Output of a DFT surrogate for real and hypothetical materials (not first-principles results).

We ran ML-r2SCAN+rVV10 on Sn<sub>13</sub>As<sub>39</sub>Te<sub>48</sub> glass (at.%) (remark: a learned potential made the glass) and found that its ΔE<sub>f</sub> is 0.06 eV per atom.

We ran an ML model of the study of adsorption in HSE06 (starting from r2SCAN+rVV10's structures) on the tetragonal La<sub>10</sub>Te<sub>19</sub>(130) surface (I4<sub>1</sub>/a, No. 88) and found that its ΔE_O* (HSE06) is 0.15 eV.